Estimates, from a fitted model

Columns: ML-estimated bandgap [eV]; ML-estimated shear modulus G [gigapascals]; ML-estimated thermal conductivity k [W m⁻¹ K⁻¹]; ML-estimated electronic dielectric constant
GeSeO 2.96 16.8 4.34 4.51
Cu2SiO4 2.60 54 5.4 3.89
Li6Cu(WO5)2 2.65 55 2.68 3.92
Mg2As3Au 0.84 26.0 1.41 14.9
Ga2Ca3As4 1.19 31.9 2.01 10.0
Ba0.15Ca0.85B6 1.42 99 23.0 7.6
CsAsS2 2.63 6.6 0.98 4.35
Bi3In2Te7I 0.63 14.9 0.51 18.4
Bi2Fe3.84Al0.16O9 2.15 42.7 3.25 5.4
InNaP4O12 5.43 30.7 2.44 2.49
CsBe4Al5O12 7.55 75 5.6 2.67
Hf0.01Zr0.99TaN3 1.65 143 6.2 10.8
Cd3HfS2Br6 3.00 11.1 0.60 4.37
BaIn2Si3O10 4.68 53 2.71 3.03
Zn0.9Ni0.1O 3.28 45.5 12.0 3.80
Al2Ag2SeO3 2.33 34.2 1.31 4.76
GaSb0.9N0.1 0.50 34.5 6.6 14.0
Hg2CuSO6 2.65 22.0 1.67 3.75
Zr0.1Ti0.9S3 1.07 26.9 3.14 9.4
NaSn2BO6 4.00 62 4.66 3.20
Al3Nb2Dy9P2O28 4.25 77 1.61 3.84
SrSb2As4 0.78 18.1 1.32 14.8
Al1.75Fe0.25O3 3.90 117 9.6 3.25
Zn0.56Mn0.44Se 2.86 20.4 3.23 6.0